## orthorhombic Ba2GdInSe5 (Cmc21, No. 36), 300 K
ML-r2SCAN+rVV10 results
κ_L (isotopically pure): 1.74 W/m·K

## KRhSe2 (R-3m), temperature: 300
ML-r2SCAN meta-GGA results
isotope-pure κ_ph at T = 300 K, averaged over directions (BTE, r2SCAN): 7.1 W/m·K

## rhombohedral RaSr3O4 (R-3, No. 148), temperature: 300
ML-r2SCAN meta-GGA results
isotope-pure κ_ph at T = 300 K, averaged over directions (BTE, r2SCAN): 2.69 W/m·K

## Fe9IrRu2O18 (Cm), at 300 K
ML-r2SCAN+U results
κ_L (isotopically pure): 10.5 W/m·K

## tetragonal SrCu2S2 (I41/amd, No. 141), 300 K
ML-r2SCAN+rVV10 results
κ_L (isotopically pure): 2.05 W/m·K

## tetragonal FrEuBi (P4/nmm, No. 129)
ML-r2SCAN meta-GGA results
isotope-pure κ_ph at T = 300 K, averaged over directions (BTE, r2SCAN): 0.88 W/m·K

## Li6MoN4 (P42/nmc), at 300 K
ML-r2SCAN meta-GGA results
κ_L (isotopically pure): 9.5 W/m·K

## Ca2Ta2O7 (Amm2), at 300 K
ML-r2SCAN meta-GGA results
κ_L (isotopically pure): 3.15 W/m·K

## monoclinic YCuS2 (P21/m, No. 11)
ML-r2SCAN+rVV10 results
isotope-pure κ_ph at T = 300 K, averaged over directions (BTE, r2SCAN): 2.00 W/m·K

## hexagonal KHg2O2I (P6222, No. 180), 300 K
ML-r2SCAN meta-GGA results
κ_L (isotopically pure): 0.94 W/m·K

## K2UO2Se2 (C2/m)
ML-r2SCAN meta-GGA results
isotope-pure κ_ph at T = 300 K, averaged over directions (BTE, r2SCAN): 1.81 W/m·K

## Cs2KRbSn2Se4S2 (C2/m), temperature: 300
ML-r2SCAN+rVV10 results
isotope-pure κ_ph at T = 300 K, averaged over directions (BTE, r2SCAN): 0.33 W/m·K